Predictions of a model fitted to DFT for materials that may not exist:

Compound, Space group, Functional, Shear modulus G [GPa]
tetragonal FeCGaGe, P4/nmm, ML-r²SCAN, 54
triclinic ZrTeI2Br, P1, ML-r²SCAN+rVV10, 8
ZrTiCu, I4mm, ML-r²SCAN, 51
triclinic Ga3Mg6Ca2Sb3N13, P-1, ML-r²SCAN+rVV10, 65
monoclinic Ta4Bi5NaO18, Cm, ML-r²SCAN, 56
triclinic P6H12C2O3, P-1, ML-r²SCAN+rVV10, 5
trigonal Cd5As2I4, P31m, ML-r²SCAN+rVV10, 9
hexagonal ReVP2, P-6m2, ML-r²SCAN, 140